Estimated by a model fitted to DFT

We ran ML-estimated HSE on molybdenum substituting for tin next to an interstitial copper atom in rutile SnO2 (remark: shallow levels aren't counted) and found that its (+4/+3) thermodynamic transition level above the valence band edge is 0.72 eV. When As on Si's site next to B on Si's site in beta-Si3N4 (P63/m) is calculated with ML-predicted HSE (remark: shallow levels aren't counted), the (0/-2) thermodynamic transition level above the valence band edge is 4 eV. When fluorine substituting for arsenic next to tungsten substituting for gallium in zinc-blende GaAs (F-43m, No. 216) is calculated with ML-estimated HSE (remark: shallow levels aren't counted), the (+3/+1) thermodynamic transition level above the valence band edge is 0.16 eV. When beryllium substituting for titanium next to an interstitial beryllium atom in anatase TiO2 (I41/amd, No. 141) is calculated with surrogate HSE (remark: shallow levels aren't counted), the (+3/+2) thermodynamic transition level above the valence band edge is 0.5 eV. When arsenic substituting for carbon next to sulfur substituting for carbon in 4H-SiC (P63mc, No. 186) is calculated with ML-estimated HSE (remark: shallow levels aren't counted), the (+1/0) thermodynamic transition level above the valence band edge is 3.12 eV. We ran surrogate HSE on arsenic substituting for zirconium next to an oxygen vacancy in monoclinic ZrO2 (remark: shallow levels aren't counted) and found that its (-1/-2) thermodynamic transition level above the valence band edge is 4.41 eV. When nickel substituting for molybdenum next to a molybdenum vacancy in 2H-MoS2 is calculated with ML-HSE (remark: shallow levels aren't counted), the (-1/-2) thermodynamic transition level above the valence band edge is 0.68 eV. When rhenium substituting for indium next to selenium substituting for phosphorus in cubic InP (F-43m, No. 216) is calculated with ML-estimated HSE (remark: shallow levels aren't counted), the (+2/+1) thermodynamic transition level above the valence band edge is 0.54 eV. When indium substituting for hafnium next to lithium substituting for hafnium in monoclinic HfO2 (P21/c, No. 14) is calculated with ML-HSE (remark: shallow levels aren't counted), the (-1/-2) thermodynamic transition level above the valence band edge is 1.41 eV. We ran ML-HSE on potassium substituting for gallium next to phosphorus substituting for nitrogen in wurtzite GaN (P63mc, No. 186) (remark: shallow levels aren't counted) and found that its (-1/-2) thermodynamic transition level above the valence band edge is 1.89 eV. When scandium substituting for zirconium next to an interstitial lithium atom in HfZrO4 (hafnium zirconium oxide) (Pc, No. 7) (an ordered alloy) is calculated with estimated HSE (remark: shallow levels aren't counted), the (0/-2) thermodynamic transition level above the valence band edge is 5.43 eV. We ran ML-estimated HSE on sulfur substituting for oxygen next to selenium substituting for oxygen in alpha-quartz GeO2 (P3121, No. 152) (remark: shallow levels aren't counted) and found that its (+1/0) thermodynamic transition level above the valence band edge is 2.07 eV.